These calculated values have been blurred a little, so none is exact

* Ga2O3 (space group C2/m), In hopping via vacancies, β-phase, on Ga's site, paired with a vacancy of Ga, charge -3: approximate r2SCAN (remark: The r2SCAN search in the smaller supercell gave a path whose top lies 0.4 eV above this path's highest saddle in that same cell) migration barrier (along [0 1 0]) 1.73 eV